La2Cu2Ir [Immm]; ML-r²SCAN; C33 99 GPa